Surrogate-model predictions

{"formula": "WC (10-10) [P-6m2] on a Bi2Ru2O7 (100) [Fd-3m] substrate", "xc": "surrogate r2SCAN+rVV10", "work of separation [J/m²]": 1.61}
{"formula": "NbRu (101) [P4/mmm] on a Pd (111) [Fm-3m] substrate", "xc": "surrogate r2SCAN+rVV10", "work of separation [J/m²]": 4.78}
{"formula": "CoB (110) [Pnma] on a NaYS2 (10-14) [R-3m] substrate", "xc": "surrogate r2SCAN+rVV10", "remark": "this method failed a lab check: work of separation", "work of separation [J/m²]": 1.4}
{"formula": "Nb-terminated Nb2AlC (0001) covered by AgMg (110)", "xc": "surrogate r2SCAN+rVV10", "remark": "this method has passed no lab check, and failed one on pairs that react", "work of separation [J/m²]": 3.29}
{"formula": "LaMg (110) [Pm-3m] on a CoAl2O4 (111) [Fd-3m] substrate", "xc": "surrogate r2SCAN+rVV10", "remark": "this method failed a lab check: work of separation", "work of separation [J/m²]": 2.26}
{"formula": "KLaTe2 (11-20) [R-3m] on a LaAsTe (001) [Pnma] substrate", "xc": "surrogate r2SCAN+rVV10", "work of separation [J/m²]": 0.65}
{"formula": "V3Si (110) [Pm-3n] on a Ru5Si3 (110) [Pbam] substrate", "xc": "surrogate r2SCAN+rVV10", "work of separation [J/m²]": 5.65}
{"formula": "C2/m TaSb2(20-1) on I-42m Cu2HgSiTe4(110)", "xc": "surrogate r2SCAN+rVV10", "remark": "this method failed a lab check: work of separation", "work of separation [J/m²]": 0.74}
{"formula": "MgB2 (10-10) [P6/mmm] on a TiO2 (100) [P4_2/mnm] substrate", "xc": "surrogate r2SCAN+rVV10", "remark": "this method failed a lab check: work of separation", "work of separation [J/m²]": 2.06}
{"formula": "TiN (100) [Fm-3m] on an Ir3Si4 (100) [Pnma] substrate", "xc": "surrogate r2SCAN+rVV10", "work of separation [J/m²]": 2.09}
{"formula": "CdF2 (111) [Fm-3m] on a ScAl3C3 (0001) [P6_3/mmc] substrate", "xc": "surrogate r2SCAN+rVV10", "work of separation [J/m²]": 1.73}
{"formula": "I4/mmm Hf3Te2(001) on P63/mmc TiSe(10-10)", "xc": "surrogate r2SCAN+rVV10", "work of separation [J/m²]": 0.28}